# Machine-learning estimates for possibly hypothetical materials (not calculations)

[ML-DFT-PBEsol] Sc7Ni3Pt6N3 [Pm-3m]: modulus of rigidity = 78 GPa